Predictions of a model fitted to DFT

[ML-r²SCAN] Fe8 Rh1 Ti5 Zr2 (I4/m): plasma frequency ωp = 3.4 eV
[ML-r²SCAN] La3RuPd (P-1): plasma frequency ωp = 2.3 eV
[ML-r²SCAN] Lu3ScAl8 (R3m): plasma frequency ωp = 4.0 eV
[ML-r²SCAN] LiZrAlAg2Pd (P63mc): plasma frequency ωp = 3.6 eV